Estimates for ideal, clean interfaces

bcc Li (100)/cubic ScPd3 (100) by surrogate r2SCAN+rVV10 => work of separation 2.71 J/m²
hexagonal GaN (0001)B/rhombohedral CsICl2 (01-12) by surrogate r2SCAN+rVV10 => work of separation 0.79 J/m²
P-3m1 CaI2(0001) on P6322 BaAl2O4(0001) by surrogate r2SCAN+rVV10 => work of separation 0.24 J/m²
hexagonal Zr (10-11)/hexagonal Ni3N (11-21) by surrogate r2SCAN+rVV10 => work of separation 5.4 J/m²
R-3c Zr3O(10-11) on Fm-3m BaO(100) by surrogate r2SCAN+rVV10 (remark: this method failed a lab check: work of separation) => work of separation 1.39 J/m²
cubic LaNi2 (110)/cubic CoSi2 (110) by surrogate r2SCAN+rVV10 => work of separation 3.59 J/m²
P6/mmm TiB2(10-11) on P-1 In4Sn3O12(001) by surrogate r2SCAN+rVV10 (remark: this method failed a lab check: work of separation) => work of separation 2.85 J/m²
tetragonal CuGaS2 (110)/cubic ScAuSn (110) by surrogate r2SCAN+rVV10 => work of separation 1.29 J/m²
trigonal Pr2O2Se (0001)/cubic GeTe (111) by surrogate r2SCAN+rVV10 => work of separation 0.68 J/m²
fcc Ac (100)/cubic SrO (100) by surrogate r2SCAN+rVV10 (remark: this method failed a lab check: work of separation) => work of separation 0.75 J/m²
Im-3m W(111) on Fm-3m Fe3Si(111) by surrogate r2SCAN+rVV10 => work of separation 5.72 J/m²
FeB-type ZrGe (110)/orthorhombic NdGaO3 (001) by surrogate r2SCAN+rVV10 (remark: this method failed a lab check: work of separation) => work of separation 1.98 J/m²
P63/mmc Mg(10-10) on Pm-3m MgPd(110) by surrogate r2SCAN+rVV10 => work of separation 1.88 J/m²
monoclinic BiVO4 (010)/Ruddlesden-Popper Ba2ZrS4 (001) by surrogate r2SCAN+rVV10 => work of separation 0.94 J/m²
tetragonal TaMoN (001)/cubic FeNi3 (100) by surrogate r2SCAN+rVV10 => work of separation 2.88 J/m²
MAX-phase Ti2GaN (0001)/ε-ZnO2H2 (001) by surrogate r2SCAN+rVV10 (remark: this method failed a lab check: work of separation) => work of separation 3.05 J/m²